Estimates, from a fitted model

# ML-estimated out-of-plane lattice constant [Å]; ML-estimated formation energy [eV/at.]; ML-estimated bulk modulus [GPa]; ML-estimated coefficient of thermal conductivity [W/mK]
Cs4Mg3SrF12 (R-3m) = 18.58 -3.60 43.0 1.36
As2FeS6 (P-31m) = 6.48 -0.23 30.4 3.88
Ba2MnTe2S7Cl (P4bm) = 7.73 -1.10 30.0 0.81
BaLa3AlO7 (P63) = 9.13 -3.62 111 1.61
Hf3Ta2Ir5 (P4/mbm) = 5.20 -0.82 245 12.4
Ba4CaO5 (I4/m) = 5.65 -2.94 80 1.50
SmGeF (P6/mmm) = 7.74 -2.33 85 11.2
ZrCoSn4 (I4/mcm) = 8.30 -0.35 100 17.0